Compound	Space group	System	Functional	Work function [eV]
Al₂PtCa	No. 63	(111)-oriented surface	ML-r2SCAN	3.66